Estimated by a model fitted to DFT

AlAs in F-43m, Li_Al bound to a nearest-neighbour Al vacancy carrying total charge -5, zinc-blende
functional: ML-estimated HSE06
kinetic barrier to long-range diffusion: 1.71 eV

ZnTe in F-43m, interstitial Zr diffusion, zinc-blende, charge +2
functional: ML-r2SCAN
migration barrier: 1.46 eV

SiC in F-43m, Nb_C-V_C pair [-1], 3C
functional: ML-predicted r2SCAN
migration energy: 5.26 eV

TiO2 in P42/mnm, migration of interstitial Si, rutile, charge 0
functional: estimated r2SCAN
long-range migration barrier: 1.12 eV